compound  symmetry  functional  result
trigonal Sr$_4$Ta$_2$O$_9$  No. 165  ML-DFT (r2SCAN)  direction-averaged coefficient of linear thermal expansion (CLTE) at 300 K 8 ppm/K
rhombohedral Sr$_6$YGaAs$_6$  No. 167  ML-r2SCAN+rVV10  direction-averaged coefficient of linear thermal expansion (CLTE) at 300 K 14 ppm/K
monoclinic Ge$_3$Mo$_2$O$_{12}$  No. 14  ML-r2SCAN+U  direction-averaged coefficient of linear thermal expansion (CLTE) at 300 K 7 ppm/K
ZnIn2O4  Pnma  ML-DFT (r2SCAN)  direction-averaged coefficient of linear thermal expansion (CLTE) at 300 K 6 ppm/K
hexagonal YMoP  No. 187  ML-DFT (r2SCAN)  direction-averaged coefficient of linear thermal expansion (CLTE) at 300 K 8 ppm/K
tetragonal CaAg$_2$Ge$_2$  No. 139  ML-DFT (r2SCAN)  direction-averaged coefficient of linear thermal expansion (CLTE) at 300 K 18 ppm/K
monoclinic Na$_{10}$Ca$_4$Sn$_3$W$_3$S$_{22}$  No. 5  ML-r2SCAN, quasi-harmonic to first order  r²SCAN orientation-averaged coefficient of linear thermal expansion at 300 K 21 ppm/K
SrIr3Se3O4  P-31m  ML-r2SCAN, quasi-harmonic to first order  r²SCAN orientation-averaged coefficient of linear thermal expansion at 300 K 7 ppm/K
MnFeSi2Pd4  P63/m  ML-DFT (r2SCAN)  direction-averaged coefficient of linear thermal expansion (CLTE) at 300 K 13 ppm/K
tetragonal La$_6$GaSeO$_6$  No. 136  ML-r2SCAN, quasi-harmonic to first order  r²SCAN orientation-averaged coefficient of linear thermal expansion at 300 K 9 ppm/K
hexagonal Sc$_2$Pt$_{17}$  No. 194  ML-r2SCAN, quasi-harmonic to first order  r²SCAN orientation-averaged coefficient of linear thermal expansion at 300 K 9 ppm/K
monoclinic Ta$_2$(SO$_4$)$_3$  No. 15  ML-r2SCAN, quasi-harmonic to first order  r²SCAN orientation-averaged coefficient of linear thermal expansion at 300 K 7 ppm/K
hexagonal Sr$_2$Mo$_3$O$_8$  No. 186  ML-r2SCAN+U  direction-averaged coefficient of linear thermal expansion (CLTE) at 300 K 5 ppm/K
Gd8AgBi7Rh8  P21  ML-r2SCAN, quasi-harmonic to first order  r²SCAN orientation-averaged coefficient of linear thermal expansion at 300 K 11 ppm/K
Hf3Zr7ZnN9  P3  ML-r2SCAN, quasi-harmonic to first order  r²SCAN orientation-averaged coefficient of linear thermal expansion at 300 K 7 ppm/K
tetragonal HfVN$_2$  No. 141  ML-r2SCAN, quasi-harmonic to first order  r²SCAN orientation-averaged coefficient of linear thermal expansion at 300 K 6 ppm/K